- amorphous Co$_{90}$La$_{10}$ (at.%): ML-DFT (r2SCAN) (remark: a learned potential made the glass; the modulus is about 15% above a fully relaxed glass's) Young's modulus 110 GPa